Estimated by a model fitted to DFT

surrogate r²SCAN+rVV10 gives I4/mmm TiAl3(001) on I-42d CuAlSe2(110) (remark: this method failed a lab check: work of separation) a separation work of 1.63 J m⁻².